According to ML-DFT (r2SCAN), the (11-20) surface of BaInGaF6 (P3m1) has a surface energy σ of 0.35 J m⁻².
According to ML-DFT (r2SCAN), MgMoN2(30-31) (No. 194) has a surface energy σ of 2.90 J m⁻².
According to ML-DFT (r2SCAN), Zr11MoSn6(2-1-11) (No. 162) has a surface energy σ of 1.57 J m⁻².
At the ML-r2SCAN+rVV10 level, SrLa2Se4(2 1 1) (No. 122) shows a surface energy σ of 0.82 J m⁻².